MgZrSb₂O₈ in P-1, no. 2
functional: ML-r²SCAN
K0: 172 GPa

TiWO5 in C2/m
functional: ML-r²SCAN
K0: 135 GPa

Ti8Sb in I4/mmm
functional: ML-r²SCAN
K0: 113 GPa

SrY₄Ag₅ in P4/mmm, no. 123
functional: ML-r²SCAN
K0: 60 GPa

Ba₂ZnSeTe₆ in Fm-3m, no. 225
functional: ML-r²SCAN
K0: 42.7 GPa

Zr₆C₅ in C2/m, no. 12
functional: ML-r²SCAN
K0: 192 GPa

Ag₄NbV₃Ir₈Sb₈ in P-4, no. 81
functional: ML-r²SCAN
K0: 155 GPa

Sc₅Zr₆TaN₁₂ in P4/mmm, no. 123
functional: ML-PBEsol
K0: 255 GPa